amorphous Nb49Ti40Fe11 oxide
functional: ML-r2SCAN+rVV10
remark: a learned potential made the glass
mass density ρm: 4.34 g/cc

Si₀.₆₇Al₀.₃₃O₀.₈₂N₀.₆₇ glass
functional: ML-r²SCAN
remark: a learned potential made the glass
static dielectric constant ε0: 7.39

TiNi₂Ga deposited on diamond(110)
functional: ML-r2SCAN with HSE06 band edges
remark: this method failed a lab check
n-type barrier height: 4.31 eV

Ca8Ta16O31 (space group Cm), (100) surface
functional: ML-r²SCAN
surface energy σ: 1.24 J/m^2

SiO₂-HfO₂-Ta₂O₅ glass (36.6 mol% HfO₂ and 4.7 mol% Ta₂O₅, balance SiO₂)
functional: ML-r2SCAN+rVV10
remark: a learned potential made the glass
ΔEf: -3.19 eV per atom

C₂₄H₂₄BN (space group I4̄2m)
functional: ML-r2SCAN+rVV10
me*: 4.8 mₑ

Ga₂Ca₃Cu₃P₂S₆ (space group I4̄2m)
functional: ML-r2SCAN+rVV10
shear elastic modulus: 32.0 GPa

CdBe₁₅O₁₆ (space group Cm)
functional: ML-r²SCAN
remark: without LO-TO splitting
highest Γ-point phonon frequency: 961 cm⁻¹

Pnma PtSi(100) on P3̄m1 Ge₂Sb₂Te₅(0001)
functional: ML-r2SCAN+rVV10 with HSE06 band edges
remark: this method failed a lab check
n-type barrier height: 0.08 eV

BiCo₂Te (space group P6̄m2)
functional: ML-r2SCAN, quasi-harmonic to first order
r2SCAN-calculated average linear thermal expansivity at T = 300 K: 15.0 ppm/K

V₃FeAs (space group Pnma), (001) surface
functional: ML-GGA-PBEsol
surface energy σ: 2.22 J/m^2

Ta₂PdAgO₇ (space group C2)
functional: ML-r2SCAN+U
effective mass (holes): 3.7 mₑ